| Crystal | Space group | System | Theory | Remark | Result |
|---|---|---|---|---|---|
| Co3AlC4 | Pm-3m | - | ML-r2SCAN | - | B0 272 GPa |
| La6YIn | P4/mmm | In and Y on each other's sites, charge: 0 | ML-r2SCAN | - | energy cost of swapping two nearby atoms 0.3 eV |
| Mn3Sb | I4/mmm | - | ML-HSE06 | - | estimated E_gap 0.0 eV |
| amorphous hafnium aluminum oxynitride (Al/(Hf+Al) = 0.06, N/(N+O) = 0.07) | - | - | ML-r2SCAN+rVV10 | a learned potential made the glass | density (d) 9.4 g/cc |
| Tl(0001) on a polar orthorhombic hafnia-structured HfO2(110) substrate | - | - | ML-r2SCAN+rVV10 with HSE06 band edges | - | electron barrier height 2.5 eV |
| Au3NbTe4 | P-43m | Sb substituting for Te (Sb_Te) | ML-r2SCAN+rVV10 with HSE06 band edges | further charges may be stable | (-1/0) level relative to the valence band maximum 0.1 eV |
| β-(AlxGa1−x)2O3 (x = 0.375)/β-Al0.5In0.25Ga1.25O3 heterojunction, coherently strained to (010)-oriented β-Al0.25Ga1.75O3 | - | - | an ML model of a dielectric-dependent hybrid+SOC | this method failed a lab check | conduction-band edge of β-Al0.5In0.25Ga1.25O3 above that of β-Al0.75Ga1.25O3 -0.6 eV |
| CuAu(101) on a NiGe(111) substrate | - | - | ML-r2SCAN+rVV10 | this method failed a lab check | ideal work of separation (W_sep) 2.3 J/m2 |
| Ima2 Ca2Ga2O5(010) on Cmc21 Bi2SiO5(110), fit 2 | - | - | ML-r2SCAN+rVV10 with HSE06 band edges | - | valence-band edge of Ca2Ga2O5 above that of Bi2SiO5 0.2 eV |
| NaBr(100) grown on rhombohedral MoS2(0001) | - | - | ML-r2SCAN+rVV10 | this method failed a lab check | separation work 0.2 J/m2 |
| CeP12Os4 | Im-3 | - | ML-r2SCAN | - | B0 183 GPa |
| amorphous Al56La34Sb10 oxide | - | - | ML-r2SCAN | a learned potential made the glass | ΔEf -3.2 eV/atom |
| CsSc2CuS4 | Cmcm | neutral S monovacancy (V_S), S-rich | ML-r2SCAN | - | formation energy 3.6 eV |
| interface between crystalline TaAlC2 and Al2O3 | - | - | ML-r2SCAN | a learned potential made the glass; this method failed a lab check | effective work function (EWF) 4.3 eV |
| Ta(110) on Si2N2O(010) (sinoite structure) | - | - | ML-r2SCAN+rVV10 | this method failed a lab check | ideal work of separation (W_sep) 3.1 J/m2 |
| MgAg3Sb2F15 | P-3m1 | - | ML-r2SCAN | - | ΔHf -2.3 eV/atom |
| CaPdP2O7 | Imma | (0 1 3) facet | ML-r2SCAN | - | surface energy per unit area 0.7 J/m2 |
| Sr2ZnGe2O7 melilite | - | Al substituting for Zn (Al_Zn) | ML-r2SCAN with HSE06 band edges | further charges may be stable | (0/+1) level relative to the valence band maximum 4.7 eV |
| Rb6In2NHSe5 | P1 | - | ML-r2SCAN+rVV10 | - | ΔHf -1.1 eV/atom |
| La5BiTe4 | I4/mmm | - | ML-r2SCAN | - | B0 57 GPa |
| La2SiO4(CO3) | P-1 | neutral C monovacancy (V_C), C-rich | ML-r2SCAN | - | formation energy 7.0 eV |
| Si0.15625Ge0.84375/Si0.21875Ge0.78125 on Ge(001) | - | - | ML-HSE06+SOC | this method failed a lab check | valence-band edge of Si0.15625Ge0.84375 above that of Si0.21875Ge0.78125 0.0 eV |
| Na(110) on a B2O3(01−11) substrate | - | - | ML-r2SCAN+rVV10 | this method failed a lab check | ideal work of separation (W_sep) 0.3 J/m2 |
| SrCoOS | P63mc | (10-10) facet, from the bulk band edges | ML-HSE06 | - | E_vac − E_VBM 5.6 eV |